Crystal	Symmetry	Case	Method	Remark	Result
C12H11Br2CuPd3	P2_1, monoclinic	-	ML-r²SCAN+rVV10	-	linear pressure coefficient of Eg -21 meV/GPa
BaCO3	Pmmn	N on O's site	ML-r²SCAN with HSE06 band edges	further charges may be stable	(−1/0) level's depth below the conduction band minimum 3.6 eV